Calculated results with some random noise added

[approximate HSE06] wurtzite GaN, Al on Ga's site next to O on N's site: binding energy (positive if they attract) (Al_Ga(0) + O_N(+1) → Al_Ga–O_N(+1)) = 0.12 eV
[approximate HSE06] 4H-SiC (P63mc), B in place of one Si atom beside an Al atom occupying a Si site: complex binding energy with E_F at the valence band's top = 0.58 eV
[approximate HSE06] Si-I, Se-on-Si substitution paired with interstitial Ni at nearest-neighbour distance: binding energy associated with Se_Si(+2) + Ni_i(0) → Se_Si–Ni_i(+2) = 0.55 eV
[approximate HSE06] monoclinic HfO2 (P21/c), Ta occupying one Hf site next to an extra H atom between lattice sites: binding energy (positive if they attract) (Ta_Hf(-1) + H_i(-1) → Ta_Hf–H_i(-2)) = -0.17 eV
[approximate HSE06] theta-Al2O3 (C2/m), Ga_Al-Si_Al pair: energy released by the reaction Ga_Al(0) + Si_Al(+1) → Ga_Al–Si_Al(+1) = 0.06 eV
[approximate HSE06] wurtzite ZnO (P63mc), Al on Zn's site next to a vacancy of Zn: binding energy for Al_Zn(+1) + v_Zn(-2) → Al_Zn–v_Zn(-1) = 0.97 eV
[approximate HSE06] α-quartz SiO2 (P3221), Mg occupying one Si site and one Mg atom in place of a host Si atom on neighbouring sites (remark: Mg_Si–Mg_Si can rearrange into a lower defect; the host may rearrange around Mg_Si(0)): binding energy, neutral complex from neutral partners = 4.25 eV
[approximate HSE06] baddeleyite (ZrO2), one Ga atom in place of a host Zr atom paired with the N-on-O substitution at nearest-neighbour distance (remark: the host may rearrange around N_O(+3)): association energy for Ga_Zr(-1) + N_O(+3) → Ga_Zr–N_O(+2) = 2.9 eV